README: all listed values are machine-learned estimates of what the stated method would give and should not be cited as calculations or measurements. Some random noise has been added.

The estimated HSE06 value of the pairing energy (isolated neutral defects minus neutral pair, positive if bound) for SiGe containing one Fe atom in place of a host Si atom and Fe substituting for Ge as nearest neighbours is 1.1 eV.
Note that the estimated HSE06 pairing energy (isolated neutral defects minus neutral pair, positive if bound) for the O monovacancy and substitutional Sr on the Zr site on neighbouring sites in ZrSiO4 (I41/amd) is 7.0 eV.
Result for the first-neighbour pair formed by Nb on the Al sublattice and an extra H atom between lattice sites in wurtzite AlN, estimated HSE06 level, pair binding strength (energy by which the neutral pair lies below its separate neutral constituents): about 1.02 eV.
What does estimated r2SCAN give for the best-site segregation energy of an interstitial B atom placed at the VPt2-on-Si(110) interface (remark: an idealized interface)? -2.7 eV.
